Surrogate-model predictions

When P63/mmc AuSn(0001) on Pm-3m LaCd(111) is calculated with estimated r2SCAN+rVV10, the work of separation (WoS) is 3.11 J/m2.

We ran estimated r2SCAN+rVV10 on Fm3̄m Pt(100) grown on P6₃/mmc Co(0001) and found that its work of separation (WoS) is 4.73 J/m2.

We ran estimated r2SCAN+rVV10 on P6₃/mmc Mg(0001) grown on P3̄m1 Ni₂In₃(0001) and found that its work of separation (WoS) is 1.6 J/m2.

When Pm3̄m SrTiO₃(110) grown on Pnma LaGaO₃(001) is calculated with estimated r2SCAN+rVV10, the work of separation (WoS) is 3.06 J/m2.

We ran estimated r2SCAN+rVV10 on I4̄2d AgAlSe₂(101) grown on Ibam Ba₂ZnBi₂(110) and found that its work of separation (WoS) is 0.72 J/m2.

We ran estimated r2SCAN+rVV10 on Im3̄m W(100) grown on R3̄m RbLaSe₂(0001) (remark: this method failed a lab check: work of separation) and found that its work of separation (WoS) is 0.28 J/m2.

We ran estimated r2SCAN+rVV10 on Pm3̄m VIr₃(110) grown on P6/mmm LaGa₂(0001) and found that its work of separation (WoS) is 4.01 J/m2.

We ran estimated r2SCAN+rVV10 on I4/mcm Zr2Si(101) on Pna21 ZnGeN2(010) (remark: this method failed a lab check: work of separation) and found that its work of separation (WoS) is 2.99 J/m2.

We ran estimated r2SCAN+rVV10 on Fm-3m Cu(100) on Pm-3m YbIn(111) and found that its work of separation (WoS) is 2.54 J/m2.

When Ta(110) on Ni2B(112) (CuAl2 structure) is calculated with estimated r2SCAN+rVV10 (remark: this method has passed no lab check, and failed one on pairs that react), the interfacial cleavage energy is 5.06 J/m2.

We ran estimated r2SCAN+rVV10 on I4̄3d Cu₁₅Si₄(110) grown on Pmc2₁ ScAlN₂(110) [wurtzite (10-10)] (remark: this method failed a lab check: work of separation) and found that its work of separation (WoS) is 2.39 J/m2.

When I4/mmm NbPd3(001) on I-42m Cu2ZnGeSe4(001) is calculated with estimated r2SCAN+rVV10 (remark: this method failed a lab check: work of separation), the work of separation (WoS) is 2.25 J/m2.

When Pm3̄m LaZn(110) grown on Fm3̄m PbF₂(110) is calculated with estimated r2SCAN+rVV10 (remark: this method failed a lab check: work of separation), the work of separation (WoS) is 1.94 J/m2.

We ran estimated r2SCAN+rVV10 on Fm3̄m VN(100) grown on R3̄m Cs₂O(0001) (remark: this method failed a lab check: work of separation) and found that its work of separation (WoS) is 0.39 J/m2.

When I4/mmm TiAl₃(001) grown on Pm3̄m NdCd(100) is calculated with estimated r2SCAN+rVV10, the work of separation (WoS) is 3.11 J/m2.

We ran estimated r2SCAN+rVV10 on Cmcm NiB(010) on Fd-3m Pd13Te3(100) and found that its work of separation (WoS) is 3.19 J/m2.

We ran estimated r2SCAN+rVV10 on P63/mmc V2AlC(0001) on C2/c Ba2ZnO3(010) (remark: this method failed a lab check: work of separation) and found that its work of separation (WoS) is 1.17 J/m2.

When Pm3̄m Pd₃Sn(100) grown on Pmc2₁ InGaN₂(100) [wurtzite (11-20)] is calculated with estimated r2SCAN+rVV10 (remark: this method failed a lab check: work of separation), the work of separation (WoS) is 2.23 J/m2.

We ran estimated r2SCAN+rVV10 on Pm3̄m TiIr₃(111) grown on Pm3̄m YbPd(111) and found that its work of separation (WoS) is 3.18 J/m2.

We ran estimated r2SCAN+rVV10 on Fd3̄m LaRh₂(110) grown on Pm3̄m TmIn₃(110) and found that its work of separation (WoS) is 3.15 J/m2.

When Im3̄m Nb(100) grown on Fm3̄m Cu(100) is calculated with estimated r2SCAN+rVV10, the work of separation (WoS) is 3.25 J/m2.

We ran estimated r2SCAN+rVV10 on Pm3̄m Fe₄N(110) grown on P6̄m2 WC(101̄0) and found that its work of separation (WoS) is 4.95 J/m2.

When Pnma TiSi(210) on P63/mmc BaNiO3(11-20) is calculated with estimated r2SCAN+rVV10 (remark: this method failed a lab check: work of separation), the work of separation (WoS) is 2.25 J/m2.

When Imm2 Cu2GeTe3(010) on Pbcn W2C(111) is calculated with estimated r2SCAN+rVV10, the work of separation (WoS) is 2.3 J/m2.

When I4/mmm Hf₃Te₂(001) grown on I4₁/a SrWO₄(001) is calculated with estimated r2SCAN+rVV10 (remark: this method failed a lab check: work of separation), the work of separation (WoS) is 0.42 J/m2.

When Fm3̄m TaN(100) grown on Pm3̄m ScPt₃(110) is calculated with estimated r2SCAN+rVV10, the work of separation (WoS) is 3.52 J/m2.

When I4/mcm Fe₂B(001) grown on Pnma HfSi(001) is calculated with estimated r2SCAN+rVV10, the work of separation (WoS) is 3.82 J/m2.

When Fm3̄m HfB₁₂(111) grown on Pm3̄m TmAu(111) is calculated with estimated r2SCAN+rVV10, the work of separation (WoS) is 3.83 J/m2.

We ran estimated r2SCAN+rVV10 on Cmcm ScGe(010) grown on Cmcm HfGe₂(001) and found that its work of separation (WoS) is 2.02 J/m2.

When Pm3̄m RuAl(100) grown on R3̄m RbHoS₂(0001) is calculated with estimated r2SCAN+rVV10 (remark: this method failed a lab check: work of separation), the work of separation (WoS) is 0.51 J/m2.

When I4₁md NbAs(001) grown on C2/m Sr₂Ru₃O₁₀(101̄) is calculated with estimated r2SCAN+rVV10, the work of separation (WoS) is 4.6 J/m2.

We ran estimated r2SCAN+rVV10 on Pm-3m CsPbF3(100) on Pnma GeSe(100) and found that its work of separation (WoS) is 0.34 J/m2.